Properties predicted by machine learning for known or invented materials (not first-principles results).

ML-RPBE gives a (21-30)-oriented hexagonal Rh3In surface (P6_3/mmc, hexagonal) a RPBE-calculated adsorption energy E_ads for OH of 0.38 eV.

ML-HSE06+SOC predicts that the GaAs–In0.4375Al0.3125Ga0.25P heterointerface (substrate: InP(001)) (remark: this method failed a lab check) has a conduction band offset of In0.4375Al0.3125Ga0.25P with respect to GaAs of 0.41 eV.

ML-r2SCAN meta-GGA predicts that TlGa7Ag24I32 (Cmcm) has an average electron effective mass of 0.56 m_0.

ML-r2SCAN+rVV10 predicts that a (001)-oriented monoclinic InGaTe3 surface (P2_1/m, monoclinic) has an electron work function of 5.08 eV.

ML-HSE06 hybrid DFT gives orthorhombic TaNbBr4Cl4 (Immm, orthorhombic) an estimated Eg of 1.77 eV.

ML-r2SCAN meta-GGA predicts that NiCu5Al4 (R-3m) has an estimated Eg of 0.00 eV.

ML-r2SCAN+rVV10 with HSE06 band edges predicts that a bromine-on-selenium substitution in monoclinic Al6Sb8Se3 (Cc, monoclinic) (remark: further charges may be stable) has a (0/+1) defect level above the top of the valence band of 1.27 eV.

ML-r2SCAN+rVV10 with HSE06 band edges gives Sn(100) on Bi2O3(010) (bismite structure) an n-type SBH of 1.03 eV.

ML-r2SCAN+rVV10 predicts that PtRhSe4 (C2/m) has a ΔEf of -0.44 eV atom⁻¹.

ML-r2SCAN+rVV10 predicts that the TaTe2 bilayer (remark: this method failed a lab check) has a separation work of 0.413 J m⁻².

ML-r2SCAN meta-GGA gives amorphous magnesium silicon yttrium oxide (Si/(Mg+Si+Y) = 0.29, Y/(Mg+Si+Y) = 0.23) (remark: a learned potential made the glass) a formation energy per atom of -3.16 eV atom⁻¹.

ML-DFT (PBEsol) predicts that monoclinic Sc3TcN3 (Cm, monoclinic) has a B0 of 200 GPa.

an ML model of the study of adsorption in HSE06+D4 (starting from r2SCAN+rVV10's structures) predicts that a (110)-oriented orthorhombic Li2CdSn surface (Cccm, orthorhombic) has a CO adsorption energy (HSE06+D4) of -0.48 eV.

ML-r2SCAN meta-GGA predicts that orthorhombic CaY2Se4 (Pnma, orthorhombic) (300 K) has a κL (isotopically pure) of 2.06 W m-1 K-1.

ML-rev-vdW-DF2 predicts that monoclinic GeNBr (P2_1, monoclinic) has a ΔEf of -0.29 eV atom⁻¹.

ML-r2SCAN meta-GGA predicts that Pd2Ga on ZnO(0001) has an interfacial energy of 1.33 J m⁻².